Ag (111) coating on B-terminated Mo2B (001) by ML-r²SCAN+rVV10 (remark: this method failed a lab check) -> work of separation 2.44 J/m²
intermetallic HfRu in Pm-3m, No. 221 by ML-DFT-r2SCAN -> plasma frequency 4.31 eV
Bi2Nb3Ga7O2 in Pmma by ML-DFT-r2SCAN -> formation energy -0.69 eV/atom
intermetallic NbSnGa2 in Cmme, No. 67, (001)-oriented surface by ML-DFT-r2SCAN -> work function 4.34 eV
Ba3In deposited on Al2O3 by ML-DFT-r2SCAN (remark: a learned potential made the glass; this method failed a lab check) -> effective work function 3.23 eV
junction between InxAl1−xAs (x = 0.8125) and InAs1−xSbx (x = 0.125) (substrate: InP(110)) by ML-HSE06 + SOC (remark: this method failed a lab check) -> hole barrier from the first layer into the second -0.37 eV
Sb (0001) coating on Mo2B (101) by ML-r²SCAN+rVV10 (remark: this method failed a lab check) -> work of separation 2.22 J/m²
Ce3N4 in P21/c by ML-DFT-r2SCAN -> formation energy -1.58 eV/atom
calcium indate in Pnma, No. 62, paired Ca-on-In and In-on-Ca antisites, charge: 0 by ML-DFT-r2SCAN -> energy to exchange two nearby atoms 1.19 eV
Ta2TeS3 in Cmmm, No. 65 by ML-r²SCAN+rVV10 -> bulk modulus 46.3 GPa
junction between In0.25Al0.75As0.375Sb0.625 and GaSb (substrate: InAs(001)) by ML-HSE06 + SOC (remark: this method failed a lab check) -> electron barrier from the first layer into the second -0.30 eV
a-Sc0.48Ta0.36Na0.16O1.7 by ML-DFT-r2SCAN (remark: a learned potential made the glass) -> static dielectric constant 18.3
FeCoTeO5 in P-1 by ML-DFT-HSE06 -> estimated band gap 3.11 eV
intermetallic Tb2CrIr in Fm-3m, No. 225 by ML-DFT-r2SCAN -> shear modulus 41.7 GPa
AuGaCr4S8 (gold gallium chromium sulfide) in F-43m, No. 216 by ML-DFT-HSE06 -> electronic permittivity 8.8
FrCs3K2Ga2F12 in P-1 by ML-DFT-r2SCAN -> hole mass 23.8 m_e